1. RbHoFe2O5 in P3: ML-r2SCAN+U (remark: 4f levels left out) predicted band-gap deformation potential dE_g/d ln V 0.52 eV
2. monoclinic Ca8MoCl4O4 in No. 15: ML-r2SCAN+rVV10 predicted band-gap deformation potential dE_g/d ln V 0.34 eV
3. orthorhombic SrMg2O3 in No. 36: ML-DFT-r2SCAN predicted band-gap deformation potential dE_g/d ln V -5.09 eV
4. monoclinic CsScHP3O10 in No. 5: ML-r2SCAN+U predicted band-gap deformation potential dE_g/d ln V -3.76 eV